Task: estimate the ML model of a dielectric-dependent hybrid+SOC result for KTaO₃/Sr₀.₅Ba₀.₅TiO₃, coherently strained to (001)-oriented SrSn₀.₇₅Ti₀.₂₅O₃ (remark: this method failed a lab check).
Answer: conduction-band offset (Ba₀.₅Sr₀.₅TiO₃ minus KTaO₃) -0.1 eV

Q: What does an ML model of a dielectric-dependent hybrid+SOC give for LaScO₃/SrHf₀.₂₅Zr₀.₇₅O₃, coherently strained to (001)-oriented KNbO₃ (remark: this method failed a lab check)?
A: The conduction-band offset (SrZr₀.₇₅Hf₀.₂₅O₃ minus LaScO₃) is -0.8 eV.

Task: estimate the ML model of a dielectric-dependent hybrid+SOC result for β-Ga₂O₃/β-Ga₁.₅In₀.₅O₃, coherently strained to (010)-oriented β-AlGaO₃ (remark: this method failed a lab check).
Answer: conduction-band offset (β-In₀.₅Ga₁.₅O₃ minus β-Ga₂O₃) -0.6 eV

Q: What does an ML model of a dielectric-dependent hybrid+SOC give for LaSc₀.₂₅Ga₀.₇₅O₃/KTaO₃, coherently strained to (001)-oriented LaAl₀.₅Ga₀.₅O₃ (remark: this method failed a lab check)?
A: The conduction-band offset (KTaO₃ minus LaGa₀.₇₅Sc₀.₂₅O₃) is -2.9 eV.